Machine-learning estimates, not calculations

crystal & symmetry & case & functional & remark & result \\
\hline
low quartz (SiO2) & - & Cr_i interstitial next to a F_i interstitial & estimated HSE06 & shallow levels aren't counted & 0/-1 charge-state transition energy above the VBM 5.94 eV \\
HfZrO4 & Pc & B on Hf's site next to Re on Hf's site, an ordered alloy & surrogate HSE06 & shallow levels aren't counted & transition level for +1/0 relative to the VBM 3 eV \\
silicon & - & Pd occupying one Si site next to P at a site normally held by Si & estimated HSE06 & shallow levels aren't counted & energy of the +1/0 transition above the valence band top 0.55 eV \\
HfSiO4 & I41/amd & single Sn atom replacing Si as a nearest neighbour of B substituting for Si & ML-HSE06 & shallow levels aren't counted & ε(0/-1) above the valence band maximum 1.25 eV \\
monoclinic ZrO2 & - & Ca_Zr-Mg_Zr pair & estimated HSE06 & shallow levels aren't counted & 0/-2 ionization level above the VBM 1.33 eV \\
monoclinic HfO2 & P21/c & As replacing a Hf atom paired with a Cu interstitial & surrogate HSE06 & shallow levels aren't counted & (0/-2) level measured from the valence band maximum 4.48 eV \\
hexagonal La2O3 & - & extra, interstitial F atom beside a W_La substitution & estimated HSE06 & shallow levels aren't counted & ε(-1/-2) referenced to the valence band edge 4.6 eV \\
Si2N2O & Cmc21 & Fe_Si substitution paired with Mn substituting for Si & surrogate HSE06 & shallow levels aren't counted & -2/-3 thermodynamic level (from VBM) 4.8 eV \\
2H-WSe2 & P63/mmc & Si_W-V_W pair & surrogate HSE06 & shallow levels aren't counted & energy of the 0/-1 transition above the valence band top 0.35 eV \\
tungstenite (WS2) & P63/mmc & nearest-neighbor pair of an O_i interstitial and substitutional Si on the W sublattice & estimated HSE06 & shallow levels aren't counted & 0/-1 thermodynamic level (from VBM) 0.51 eV \\
BN & F-43m & Mg on B's site next to a vacancy of N & ML-HSE06 & shallow levels aren't counted & location of ε(+1/0) above the valence band edge 1.4 eV \\
bulk 2H-MoS2 & - & first-neighbour pair formed by O substituting for S and the Ba_Mo substitutional defect & ML-estimated HSE06 & shallow levels aren't counted & 0/-1 thermodynamic level (from VBM) 0.52 eV \\
diamond (C) & - & S on C's site next to interstitial Cl & surrogate HSE06 & shallow levels aren't counted & energy of the +3/+2 transition above the valence band top 0.18 eV \\
rock-salt MgO & - & first-neighbour pair formed by the V_O defect and a vacancy on the O sublattice & surrogate HSE06 & shallow levels aren't counted & transition level above valence band (+4/+3) 1.9 eV \\
beta-Si3N4 & P63/m & complex of Ta substituting for Si and the N vacancy & ML-HSE06 & shallow levels aren't counted & +2/+1 ionization level above the VBM 1.42 eV \\
wurtzite GaN & P63mc & S substituting for N as a nearest neighbour of interstitial O & estimated HSE06 & shallow levels aren't counted & transition level above valence band (+1/-1) 2 eV \\
tetragonal SrTiO3 & I4/mcm & Mg_Sr substitutional defect and Be occupying one Sr site on neighbouring sites & surrogate HSE06 & shallow levels aren't counted & ε(+2/+1) above the valence band maximum 0.42 eV \\
rutile GeO2 & P42/mnm & vacancy of Ge next to interstitial vanadium (V, which isn't a vacancy) & surrogate DFT-HSE06 & shallow levels aren't counted & (+2/+1) CTL above the VBM 0.57 eV \\
ZnTe & F-43m & Ge substituting for Zn adjacent to substitutional Ge on the Zn site & estimated HSE06 & shallow levels aren't counted & ε(+2/0) referenced to the valence band edge 0.89 eV \\
cubic Sc2O3 & Ia-3 & vacant Sc site next to interstitial Li & ML-predicted HSE06 & shallow levels aren't counted & thermodynamic +1/-2 level above the valence band 1.43 eV \\
α-Al2O3 & - & Ga_Al-S_O complex & ML-estimated HSE06 & shallow levels aren't counted & +2/0 level, VBM-referenced 1.59 eV \\
zinc-blende GaAs & F-43m & C_Ga-Ga_As complex & estimated HSE06 & shallow levels aren't counted & (0/-1) level measured from the valence band maximum 0.47 eV \\
wurtzite AlN & - & substitutional strontium on the aluminum sublattice beside magnesium replacing an aluminum atom & ML-HSE06 & shallow levels aren't counted & location of ε(-1/-2) above the valence band edge 2.03 eV \\
ZrSiO4 & I41/amd & Li atom occupying a Zr site paired with a W atom occupying a Si site & ML-predicted HSE06 & shallow levels aren't counted & transition level above valence band (-1/-2) 4.46 eV \\